Machine-learning estimates, not calculations

ML-predicted r2SCAN+rVV10 predicts that Fm-3m Co2MnSn(100) on Fm-3m BaO(100) (remark: this method failed a lab check: work of separation) has a work of separation of 1.37 J/m^2.
ML-predicted r2SCAN+rVV10 predicts that ZnSe(110) on a Cu2CdSnTe4(101) substrate has a work of separation of 0.29 J/m^2.
ML-predicted r2SCAN+rVV10 predicts that ScB2(10-11) on a Hf(0001) substrate has a work of separation of 3.81 J/m^2.
ML-predicted r2SCAN+rVV10 gives NiGe(001) on a RbErS2(0001) substrate (remark: this method failed a lab check: work of separation) a work of separation of 0.31 J/m^2.
ML-predicted r2SCAN+rVV10 predicts that SmSF(001) on a BaAgP(10-10) substrate has a work of separation of 0.6 J/m^2.
ML-predicted r2SCAN+rVV10 gives IrSi(010) on a Cu2MgSiS4(010) substrate (remark: this method failed a lab check: work of separation) a work of separation of 1.21 J/m^2.
ML-predicted r2SCAN+rVV10 gives P63/mmc Sr(0001) on R-3m KLaO2(10-14) (remark: this method failed a lab check: work of separation) a work of separation of 0.42 J/m^2.
ML-predicted r2SCAN+rVV10 predicts that MgPd(111) on a TaN(11-20) (P-6m2) substrate has a work of separation of 3.06 J/m^2.
ML-predicted r2SCAN+rVV10 gives V3Ge(111) on a Pt(100) substrate a work of separation of 5.62 J/m^2.
ML-predicted r2SCAN+rVV10 predicts that Ti5Al2C3(0001) on a TeO2(100) substrate (remark: this method failed a lab check: work of separation) has a work of separation of 6.37 J/m^2.
ML-predicted r2SCAN+rVV10 gives rhombohedral LaAlO3(0001) on a B6O(0001) substrate a work of separation of 2.56 J/m^2.
ML-predicted r2SCAN+rVV10 predicts that YIr2(111) on a Ba3Nb2O8(0001) substrate (remark: this method failed a lab check: work of separation) has a work of separation of 1.21 J/m^2.
ML-predicted r2SCAN+rVV10 predicts that the Os(0001)/BN(0001) (layered boron nitride structure) interface (remark: this method failed its lab check) has a work of separation of 0.5 J/m^2.
ML-predicted r2SCAN+rVV10 predicts that YPt3(111) on an Ag(111) substrate has a work of separation of 2.74 J/m^2.
ML-predicted r2SCAN+rVV10 predicts that VNi3(101) on a NbO(100) substrate has a work of separation of 4.28 J/m^2.
ML-predicted r2SCAN+rVV10 gives P6/mmm LaZn5(10-10) on I4/mcm Co2B(101) a work of separation of 3.4 J/m^2.